Estimated by a model fitted to DFT

We ran ML-estimated hybrid DFT (HSE06) on P on Si's site next to Y on Si's site in β-Si3N4 (space group P63/m) (remark: shallow levels aren't counted) and found that its transition level ε(+/0) measured from the VBM is 0.42 eV.
We ran ML-estimated hybrid DFT (HSE06) on the chlorine–phosphorus complex (Cl_O–P_O) in cubic Sc2O3 (space group Ia-3, No. 206) and found that its association energy (Cl_O^{-} + P_O^{-} ⇌ (Cl_O-P_O)^{2-}, isolated defects minus complex) is 0.37 eV.
We ran ML-estimated hybrid DFT (HSE06) on Ga on C's site next to N on C's site in 4H-SiC (space group P63mc) and found that its association energy (Ga_C^{-} + N_C^{+} ⇌ (Ga_C-N_C)^{0}, isolated defects minus complex) is 0.72 eV.
When diffusion of interstitial iron in monoclinic HfO2 (triply positive) is calculated with surrogate DFT (r2SCAN), the migration barrier is 3.25 eV.
When Fe on Ga's site next to interstitial Cr in beta-Ga2O3 (space group C2/m) is calculated with estimated hybrid DFT (HSE06), the association energy (Fe_Ga^{0} + Cr_i^{3+} ⇌ (Fe_Ga-Cr_i)^{3+}, isolated defects minus complex) is 0.08 eV.
When antimony on a lattice site adjacent to vanadium at an interstitial site in c-Si is calculated with estimated hybrid DFT (HSE06), the association energy (Sb_Si^{+} + vanadium_i^{+} ⇌ (Sb_Si-vanadium_i)^{2+}, isolated defects minus complex) is -0.2 eV.
We ran surrogate hybrid DFT (HSE06) on the silicon–titanium complex (Si_B–Ti_B) in zinc-blende BN (remark: shallow levels aren't counted) and found that its transition level ε(2+/+) measured from the VBM is 2.91 eV.
When the arsenic–manganese complex (As_Ga–Mn_Ga) in α-GaN is calculated with ML-predicted hybrid DFT (HSE06), the association energy (As_Ga^{0} + Mn_Ga^{-} ⇌ (As_Ga-Mn_Ga)^{-}, isolated defects minus complex) is 0.29 eV.
When the barium–silicon complex (Ba_Zr–Si_Zr) in monoclinic ZrO2 (space group P21/c, No. 14) is calculated with estimated hybrid DFT (HSE06), the association energy (Ba_Zr^{2-} + Si_Zr^{0} ⇌ (Ba_Zr-Si_Zr)^{2-}, isolated defects minus complex) is 1.19 eV.
We ran surrogate hybrid DFT (HSE06) on Ni on Zn's site next to Sr on Zn's site in wurtzite ZnO (space group P63mc) and found that its association energy (Fermi level at the valence band maximum, isolated defects minus complex) is 0.12 eV.
We ran ML-predicted hybrid DFT (HSE06) on the gallium–gallium complex (Ga_In–Ga_P) in zinc-blende InP and found that its association energy (Ga_In^{0} + Ga_P^{2-} ⇌ (Ga_In-Ga_P)^{2-}, isolated defects minus complex) is 0.14 eV.
We ran ML-DFT (r2SCAN) on the molybdenum–vacancy pair moving on the zinc sublattice in zinc-blende ZnS (triply negative) and found that its migration barrier is 1.59 eV.